Machine-learning estimates, not calculations

Compound, Symmetry, System, Functional, Remark, Result
α-quartz germanium dioxide, -, "interstitial yttrium diffusion, +3 charge state", ML-predicted r2SCAN, -, migration barrier 0.52 eV
β-Ga2O3, C2/m, Ba on Ga's site next to Si on Ga's site, estimated HSE06, -, binding energy of the complex for (Ba_Ga–Si_Ga)• formed from Ba_Ga× + Si_Ga• (energy released on pairing) 0.43 eV
bixbyite In2O3, Ia-3, As on In's site next to C on O's site, surrogate HSE06, -, binding energy of the complex for (As_In–C_O)•••••••• formed from As_In•• + C_O•••••• (energy released on pairing) -2.42 eV
polar orthorhombic hafnium oxide, -, "interstitial scandium diffusion, +1 charge state", ML-estimated r2SCAN, -, migration barrier 2.32 eV
monoclinic zirconia, No. 14, complex formed by tantalum incorporated on the zirconium sublattice and manganese incorporated on the zirconium sublattice, ML-HSE06, shallow levels aren't counted, transition level ε(2+/1+) measured from the VBM 0.92 eV
wurtzite zinc oxide, No. 186, complex formed by sulfur incorporated on the oxygen sublattice and nitrogen incorporated on the oxygen sublattice, estimated HSE06, shallow levels aren't counted, transition level ε(1+/0) measured from the VBM 0.9 eV
bulk 2H-tungsten diselenide, -, "interstitial germanium diffusion, -2 charge state", ML-predicted HSE06, -, migration barrier 1.23 eV
wurtzite gallium nitride, No. 186, complex formed by a chlorine interstitial and aluminum incorporated on the gallium sublattice, ML-estimated HSE06, -, binding energy of the complex for (Al_Ga–Clᵢ)• formed from Al_Ga× + Clᵢ• (energy released on pairing) 0.26 eV